- tetragonal PbTiO3 (210) deposited on rhombohedral TlErS2 (0001): ML-r2SCAN+rVV10 with HSE06 band edges (remark: 4f levels left out) VBO (PbTiO3 relative to TlErS2) -1.56 eV
- rhombohedral RbSmSe2 (0001) deposited on rhombohedral Al2O3 (0001): ML-r2SCAN+rVV10 with HSE06 band edges (remark: 4f levels left out) VBO (RbSmSe2 relative to Al2O3) 3.32 eV
- rock-salt NaI (100) deposited on tetragonal LuPO4 (100): ML-r2SCAN+rVV10 with HSE06 band edges VBO (NaI relative to LuPO4) 2.40 eV
- zinc-blende ZnTe (110) deposited on c-BN (100): ML-r2SCAN+rVV10 with HSE06 band edges VBO (ZnTe relative to BN) 1.52 eV
- orthorhombic Au2O3 (100) deposited on hexagonal CaP (10-10): ML-r2SCAN+rVV10 with HSE06 band edges VBO (Au2O3 relative to CaP) -1.23 eV
- orthorhombic GeSe (100) deposited on orthorhombic Sc2Se3 (001): ML-r2SCAN+rVV10 with HSE06 band edges VBO (GeSe relative to Sc2Se3) 0.31 eV
- orthorhombic GdAlO3 (001) deposited on orthorhombic Ca2SnO4 (010): ML-r2SCAN+rVV10 with HSE06 band edges (remark: 4f levels left out) VBO (GdAlO3 relative to Ca2SnO4) 0.15 eV
- orthorhombic InVO4 (010) deposited on cubic Si (111), fit 3: ML-r2SCAN+rVV10 with HSE06 band edges VBO (InVO4 relative to Si) -2.82 eV